Estimates, from a fitted model

Columns: ML-estimated room-temperature thermal conductivity [W/(m K)]; ML-estimated bulk modulus [gigapascals]; ML-estimated Young's modulus E [gigapascals]; ML-estimated indentation hardness [HV]
CuCo0.9Sn1.1S4: 1.9 80 87 360
InGeCl3: 0.74 12.6 14.5 80
CdOP: 3.2 79 83 480
SrCo6P4: 6.4 163 232 1100
AlGeTe3: 1.1 34.0 40.8 180
PrTeH: 2.7 68 108 360
Cd0.98Be0.02Te (F-43m): 3.3 42.2 38.2 72
SiGe4TeS7Br2: 0.9 17.7 24.9 160
Hf3P: 3.2 145 188 1000
Zn2C: 14 142 212 800
Rb2Tl3In2Sb3Te10: 0.30 18.8 25.8 90
CoS1.71Se0.29: 6.2 96 150 784
SrGe0.99Si0.01TeO6: 5.7 107 139 535
SbBrO: 1.5 25.0 36.8 130
NbCuSCl2: 1.7 45.0 60 230
Li3In1.3Al0.7: 46 35.3 59 230